| Crystal | Space group | Functional | Lowest plasmon [eV] |
|---|---|---|---|
| tetragonal Al2Pd2Sr | P4/nmm | ML-r²SCAN | 12 |